Surrogate-model predictions

Task: estimate the surrogate r2SCAN+rVV10 result for a film of holmium (0001) [P6₃/mmc] on gallium nitride (0001)A [P6₃mc] (remark: this method failed a lab check: work of separation).
Answer: interfacial work of separation 3.96 J/m^2

Q: What does surrogate r2SCAN+rVV10 give for a film of vanadium nitride (100) [Fm-3m] on sodium (110) [Im-3m]?
A: The interfacial work of separation is 0.73 J/m^2.

Q: What does surrogate r2SCAN+rVV10 give for Cmcm Hf3AlN(010) on Pnma MoGe2(100)?
A: The interfacial work of separation is 4.43 J/m^2.

Task: estimate the surrogate r2SCAN+rVV10 result for a film of potassium zinc fluoride (110) [Pm-3m] on praseodymium oxytelluride (101) [I4/mmm].
Answer: interfacial work of separation 0.59 J/m^2

Q: What does surrogate r2SCAN+rVV10 give for a film of Bi₄O₇ (010) [P-1] on yttrium fluorosulfide (0001) [P6₃/mmc]?
A: The interfacial work of separation is 1.58 J/m^2.

Q: What does surrogate r2SCAN+rVV10 give for P-6m2 TaN(10-11) on R-3m KTbS2(10-14) (remark: this method failed a lab check: work of separation)?
A: The interfacial work of separation is 1.98 J/m^2.

Task: estimate the surrogate r2SCAN+rVV10 result for P21/m HfS3(001) on Pnma Sr2Sn(100).
Answer: interfacial work of separation 1.06 J/m^2

Q: What does surrogate r2SCAN+rVV10 give for a film of scandium digermanide (021) [Cmcm] on rhodium (100) [Fm-3m]?
A: The interfacial work of separation is 4.42 J/m^2.